ML-r2SCAN+U predicts that Sc4Hf2Si6O19N2 (No. 12) has an estimated band-gap energy of 3.40 eV.

ML-r²SCAN gives amorphous Si40Zr32Ti28 oxide (remark: a learned potential made the glass) an εs of 12.5.

ML-r²SCAN gives Na2WTa5Zn12 (No. 38) an E_form of -0.02 eV atom⁻¹.

ML-r²SCAN predicts that Na3InNb2O8 (No. 21) has a conduction-band effective mass of 1.37 m0.